Learned estimates of DFT results for possibly hypothetical materials.

[ML-r²SCAN+rVV10] triclinic C12H24MnN10O10 (No. 2): shear modulus = 8 GPa
[ML-DFT (r2SCAN)] cubic Al10 Ga3 O18 Rh2 Zr4 (No. 227): shear modulus = 106 GPa
[ML-r²SCAN+U] FrMoO2 (I41/amd): shear modulus = 25 GPa
[ML-DFT (r2SCAN)] orthorhombic Cu1 Zn2 (No. 71): shear modulus = 42 GPa
[ML-DFT (r2SCAN)] Cr4NiPd6W8 (P-1): shear modulus = 92 GPa
[ML-DFT (r2SCAN)] monoclinic Co3 Cu5 In16 (No. 8): shear modulus = 38 GPa
[ML-DFT (r2SCAN)] cubic S8 Sr1 Y6 (No. 225): shear modulus = 51 GPa
[ML-DFT (r2SCAN)] orthorhombic Ge6 Ni1 Tm2 (No. 64): shear modulus = 71 GPa
[ML-r²SCAN+U] monoclinic Cu3 Se6 W1 (No. 9): shear modulus = 10 GPa
[ML-DFT (PBEsol)] tetragonal Ge1 Np5 Te4 (No. 87): shear modulus = 32 GPa
[ML-DFT (r2SCAN)] monoclinic La8 Ru2 Zn1 (No. 12): shear modulus = 12 GPa
[ML-DFT (r2SCAN)] triclinic Li5 Nb1 O5 (No. 2): shear modulus = 58 GPa
[ML-r²SCAN+U] trigonal Mg2 Ni1 O9 Ti3 (No. 164): shear modulus = 88 GPa
[ML-DFT (r2SCAN)] monoclinic Al1 La1 Zn11 (No. 12): shear modulus = 55 GPa
[ML-DFT (r2SCAN)] monoclinic In1 O24 Sc7 Zr6 (No. 4): shear modulus = 82 GPa
[ML-DFT (r2SCAN)] monoclinic Cr1 N18 Nb35 (No. 8): shear modulus = 135 GPa
[ML-r²SCAN+rVV10] KAlSiS4 (Imma): shear modulus = 18 GPa
[ML-r²SCAN+rVV10] orthorhombic Br1 Mn1 Sb1 Se2 (No. 70): shear modulus = 21 GPa
[ML-r²SCAN+rVV10] orthorhombic Al1 Sb1 Te1 Zn1 (No. 25): shear modulus = 28 GPa
[ML-DFT (r2SCAN)] rhombohedral Ga1 Os1 Ru6 Zr6 (No. 148): shear modulus = 93 GPa
[ML-DFT (r2SCAN)] rhombohedral Be4 Ge1 Pd3 (No. 160): shear modulus = 48 GPa
[ML-DFT (r2SCAN)] tetragonal Mn2 V4 W1 Zn3 (No. 83): shear modulus = 64 GPa
[ML-r²SCAN+U] cubic Bi2 Ge2 O7 (No. 227): shear modulus = 96 GPa
[ML-r²SCAN+rVV10] Si2Te3O (Cmce): shear modulus = 11 GPa
[ML-r²SCAN+D4] orthorhombic Bi2 O5 Se1 (No. 39): shear modulus = 26 GPa
[ML-DFT (r2SCAN)] hexagonal Pt3 Sn2 (No. 194): shear modulus = 51 GPa
[ML-DFT (r2SCAN)] triclinic Cs6 Ir1 O12 Te3 (No. 2): shear modulus = 10 GPa
[ML-DFT (r2SCAN)] hexagonal As2 Bi2 Na2 Ni1 Te3 (No. 194): shear modulus = 17 GPa
[ML-DFT (r2SCAN)] tetragonal Pr5 Tl3 (No. 140): shear modulus = 21 GPa
[ML-DFT (r2SCAN)] tetragonal Au1 Co2 La6 Zn1 (No. 123): shear modulus = 17 GPa
[ML-r²SCAN+U] tetragonal Be15 Cr1 O16 (No. 115): shear modulus = 142 GPa
[ML-r²SCAN+U] tetragonal O4 Sn1 Ti2 (No. 88): shear modulus = 32 GPa